Machine-learning estimates, not calculations

surrogate hybrid DFT (HSE06) run on 3C-silicon carbide (F-43m), complex of silver incorporated on the carbon sublattice and aluminum incorporated on the silicon sublattice (remark: shallow levels aren't counted) finished: double donor level (2+/+) above Ev = 0.15 eV
ML-predicted hybrid DFT (HSE06) run on alpha-aluminum oxide, complex of beryllium incorporated on the aluminum sublattice and sodium incorporated on the aluminum sublattice (remark: shallow levels aren't counted) finished: donor level (+/0) above Ev = 0.89 eV
ML-estimated hybrid DFT (HSE06) run on diamond-cubic Ge (Fd-3m), Si on Ge's site next to interstitial N (remark: shallow levels aren't counted) finished: donor level (+/0) above Ev = 0.28 eV
ML-predicted hybrid DFT (HSE06) run on monoclinic HfO2 (P21/c), Sc on Hf's site next to interstitial Ni (remark: shallow levels aren't counted) finished: triple acceptor level (2−/3−) above Ev = 5.68 eV
ML-estimated hybrid DFT (HSE06) run on HfZrO4 (Pc), Al on Zr's site next to Zn on Hf's site, an ordered alloy (remark: shallow levels aren't counted) finished: donor level (+/0) above Ev = 0.61 eV
surrogate hybrid DFT (HSE06) run on silicon, complex of substitutional gallium and an interstitial vanadium atom (remark: shallow levels aren't counted) finished: donor level (+/0) above Ev = 0.88 eV
ML-estimated hybrid DFT (HSE06) run on gallium(III) nitride, complex of manganese incorporated on the gallium sublattice and manganese incorporated on the gallium sublattice (remark: shallow levels aren't counted) finished: double acceptor level (−/2−) above Ev = 2.3 eV
ML-predicted hybrid DFT (HSE06) run on ceria (CeO2) (Fm-3m), Fe on Ce's site next to Ta on Ce's site (remark: shallow levels aren't counted) finished: double donor level (2+/+) above Ev = 0.91 eV
surrogate hybrid DFT (HSE06) run on alpha-quartz silicon dioxide (P3221), complex of cadmium incorporated on the silicon sublattice and an interstitial nitrogen atom (remark: shallow levels aren't counted) finished: acceptor level (0/−) above Ev = 2.6 eV
surrogate hybrid DFT (HSE06) run on cassiterite (stannic oxide), complex of magnesium incorporated on the tin sublattice and a tin-on-oxygen antisite defect (remark: shallow levels aren't counted) finished: transition level (2+/0) above Ev = 2.34 eV
ML-estimated hybrid DFT (HSE06) run on 2H-tungsten disulphide (P63/mmc), complex of niobium incorporated on the tungsten sublattice and tantalum incorporated on the tungsten sublattice (remark: shallow levels aren't counted) finished: double acceptor level (−/2−) above Ev = 0.38 eV
ML-estimated hybrid DFT (HSE06) run on β-silicon nitride, complex of rhenium incorporated on the silicon sublattice and yttrium incorporated on the silicon sublattice (remark: shallow levels aren't counted) finished: donor level (+/0) above Ev = 1.58 eV
ML-hybrid DFT (HSE06) run on wurtzite beryllia (P63mc), complex of nitrogen incorporated on the oxygen sublattice and a missing beryllium atom (remark: shallow levels aren't counted) finished: donor level (+/0) above Ev = 2.4 eV
ML-hybrid DFT (HSE06) run on rutile GeO2 (P42/mnm), Lu on Ge's site next to S on O's site (remark: shallow levels aren't counted) finished: acceptor level (0/−) above Ev = 1.55 eV
estimated hybrid DFT (HSE06) run on zircon-type hafnium orthosilicate, complex of sulfur incorporated on the oxygen sublattice and zinc incorporated on the hafnium sublattice (remark: shallow levels aren't counted) finished: transition level (0/2−) above Ev = 2.6 eV
ML-estimated hybrid DFT (HSE06) run on 2H-molybdenum disulphide (P63/mmc), complex of zirconium incorporated on the molybdenum sublattice and a missing sulfur atom (remark: shallow levels aren't counted) finished: double acceptor level (−/2−) above Ev = 0.25 eV
ML-estimated hybrid DFT (HSE06) run on h-BN (P63/mmc), As on B's site next to N on B's site (remark: shallow levels aren't counted) finished: acceptor level (0/−) above Ev = 4.71 eV
ML-predicted hybrid DFT (HSE06) run on zinc(II) oxide, complex of arsenic incorporated on the oxygen sublattice and magnesium incorporated on the zinc sublattice (remark: shallow levels aren't counted) finished: donor level (+/0) above Ev = 0.95 eV
surrogate hybrid DFT (HSE06) run on rutile titania (P42/mnm), complex of aluminum incorporated on the titanium sublattice and lanthanum incorporated on the titanium sublattice (remark: shallow levels aren't counted) finished: transition level (0/2−) above Ev = 0.76 eV
ML-hybrid DFT (HSE06) run on IGZO (P2/m), complex of boron incorporated on the indium sublattice and tungsten incorporated on the indium sublattice, ordered alloy (remark: shallow levels aren't counted) finished: triple donor level (3+/2+) above Ev = 2.16 eV
ML-hybrid DFT (HSE06) run on antiferrodistortive STO, complex of an interstitial beryllium atom and an interstitial fluorine atom (remark: shallow levels aren't counted) finished: double donor level (2+/+) above Ev = 0.62 eV
estimated hybrid DFT (HSE06) run on zirconium orthosilicate (I41/amd), complex of carbon incorporated on the oxygen sublattice and an interstitial fluorine atom (remark: shallow levels aren't counted) finished: double donor level (2+/+) above Ev = 2.8 eV
surrogate hybrid DFT (HSE06) run on gallium antimonide, complex of molybdenum incorporated on the gallium sublattice and tantalum incorporated on the gallium sublattice (remark: shallow levels aren't counted) finished: acceptor level (0/−) above Ev = 0.64 eV
estimated hybrid DFT (HSE06) run on beta-gallium(III) oxide (C2/m), complex of selenium incorporated on the oxygen sublattice and zinc incorporated on the gallium sublattice (remark: shallow levels aren't counted) finished: transition level (+/−) above Ev = 1.93 eV